Surrogate-model predictions

With estimated HSE06, we obtain for the -4 state of Si_Zr–V_Zr pair in ZrO2 (tetragonal) a migration barrier of 3.1 eV.
With ML-r2SCAN, we obtain for interstitial In in charge state +3 in ZnSe [F-43m] (zinc-blende) an activation energy for migration of 1.18 eV.
Calculations on Si-site O with an adjacent Si vacancy in CoSi2 (fluorite-type) with estimated r2SCAN yield a hopping barrier for long-range diffusion of 2.12 eV.
With ML-estimated r2SCAN, we obtain for interstitial S in charge state +2 in zinc-blende AlAs a migration barrier of 1.19 eV.
Calculations on In_Si with a neighbouring V_Si with charge 0 in SiC [P63mc] (4H) with ML-estimated r2SCAN yield a migration enthalpy of 5.25 eV.
Calculations on S on the Cu site paired with a Cu vacancy in Cu (fcc) with estimated r2SCAN yield a migration barrier of 0.69 eV.
With ML-r2SCAN, we obtain for C interstitial with charge +2 in GeO2 (rutile) an activation energy for migration of 1.58 eV.
Calculations on the 0 state of interstitial Mo atoms in CaF2 (fluorite-type) with ML-estimated r2SCAN yield a migration barrier of 1.26 eV.